A fitted model's guesses for materials that may not exist (not simulated directly).

Calculations on a Sr3CuZn2(210) slab (Pnma) with ML-r2SCAN yield a workfunction of 2.74 eV.